Estimates, from a fitted model

ML-estimated lattice parameter a [nm]
cubic Tl0.106Cr2.05Fe0.54Cu0.424Se4 [Fd-3m, no. 227]: 1.049
Co2Ti0.5V0.5Sn [Fm-3m]: 0.6009
hexagonal Ce4.85La0.15In3Br (cerium lanthanum indium bromide) [P63/mcm, no. 193]: 1.031
hexagonal Ca3La3Bi5O15 (calcium lanthanum bismuth oxide) [P63mc, no. 186]: 0.5607
Ge0.97Sn0.03Se2 [P63/mmc]: 0.5292
LuCo2Ge2 [I4/mmm]: 0.3914
cubic Ba0.8Sr0.2LiF3 (barium strontium lithium fluoride) [Pm-3m, no. 221]: 0.4133
tetragonal intermetallic PrNbFe11 [I4/mmm, no. 139]: 0.881